Machine-learning estimates, not calculations

When Be substituting for Al directly beside substitutional Y on the Al site in α-Al2O3 is calculated with ML-HSE06 (remark: shallow levels aren't counted), the depth of the 0/-1 level below the CBM is 6.69 eV.
When the Si-on-C substitution immediately neighbouring substitutional Bi on the C site in 3C-SiC is calculated with surrogate HSE06 (remark: shallow levels aren't counted), the location of ε(+2/+1) above the valence band edge is 0.45 eV.
We ran estimated HSE06 on substitutional Sc on the Ga sublattice next to a Cl interstitial in alpha-GaN and found that its binding energy, neutral complex from neutral partners is 0.56 eV.
When a complex of C at a site normally held by Hf and an interstitial Be atom at nearest-neighbour separation in monoclinic HfO2 is calculated with ML-predicted HSE06, the binding energy evaluated at mid-gap is 1.82 eV.